Machine-learning estimates, not calculations

Crystal	Space group	System	Theory	Remark	Result
3C-SiC	F-43m	complex of Cl in place of one C atom and an O_C substitution	ML-HSE06	-	binding energy for E_F pinned at the conduction band's bottom 1.1 eV
bixbyite In2O3	Ia-3	Cd on In's site next to Ga on In's site	estimated HSE06	-	binding energy (positive if they attract) (Cd_In(0) + Ga_In(0) → Cd_In–Ga_In(0)) 0.24 eV
wurtzite GaN	P63mc	interstitial Cl next to interstitial F	estimated HSE06	-	binding energy when E_F lies at mid-gap 1.3 eV
β-Ga2O3	-	Ag substituting for Ga as a nearest neighbour of Lu on the Ga sublattice	ML-predicted HSE06	shallow levels aren't counted	transition level above valence band (0/-1) 1.54 eV
rock-salt TaC	-	vacancy-mediated Mg_Ta (V_Ta partner)	ML-estimated r2SCAN	-	migration enthalpy 4.64 eV
polar orthorhombic HfO2	-	complex of the Hf vacancy and the V_Hf defect at nearest-neighbour separation	surrogate HSE06	shallow levels aren't counted	(-1/-2) level measured from the valence band maximum 1.69 eV
rock-salt MgO	-	nearest-neighbor pair of Sn on the Mg site and Se in place of one O atom	surrogate HSE06	-	complex binding energy, Se_O(0) + Sn_Mg(-1) + e⁻ → Se_O–Sn_Mg(-2) 0.58 eV
SiGe, ordered as zinc blende (the real alloy is random)	-	O interstitial with charge -2	estimated HSE06	-	hopping barrier for long-range diffusion 1.7 eV
ZrSiO4	I41/amd	nearest-neighbor pair of a Na atom at an interstitial site and N on the O site	surrogate HSE06	shallow levels aren't counted	thermodynamic charge transition level (+5/+2) from the valence band 0.81 eV
β-Si3N4	-	I substituting for N directly beside a single I atom replacing N	surrogate HSE06	shallow levels aren't counted	(0/-2) level measured from the valence band maximum 5.25 eV
silicon	-	P on Si's site next to interstitial Be	ML-estimated HSE06	-	energy released by the reaction P_Si(+1) + Be_i(0) → P_Si–Be_i(+1) 0.28 eV
α-Al2O3	-	Li on Al's site next to Li on Al's site	ML-predicted HSE06	shallow levels aren't counted	location of ε(-1/-2) above the valence band edge 1.78 eV
monoclinic ZrO2	P21/c	Li_i defect and substitutional Si on the Zr site on neighbouring sites	ML-HSE06	-	binding energy (positive if they attract) (Fermi level at the host's own trapped hole's level) 0.22 eV
cubic CdTe	-	As in place of one Te atom paired with I at a Te site	surrogate HSE06	shallow levels aren't counted	+2/0 level relative to the VBM 0 eV
low quartz (SiO2)	-	K_i interstitial beside a Si vacancy	ML-estimated HSE06	shallow levels aren't counted	energy of the 0/-1 transition above the valence band top 3.03 eV
Hf0.5Zr0.5O2 in hafnia's polar orthorhombic form, with Hf and Zr in alternate (001) planes	-	complex of Ta in place of one Hf atom and a Zn atom occupying a Zr site	ML-HSE06	-	association energy for Ta_Hf(+1) + Zn_Zr(+1) → Ta_Hf–Zn_Zr(+2) 0.19 eV